Output of a DFT surrogate for materials that may not exist (not simulated directly).

According to an ML model of the study of adsorption in HSE06+D4 (starting from r2SCAN's structures), the (1 1 0) surface of trimolybdenum silicide in No. 223 has a ΔE_H* (HSE06+D4) of -0.9 eV.